Machine-learning estimates, not calculations

estimated HSE06 gives a single Mn interstitial in the first coordination shell of the Mg-on-Hf substitution in baddeleyite-type HfO2 (remark: shallow levels aren't counted) a E_C − ε(+1/0) of 3.06 eV.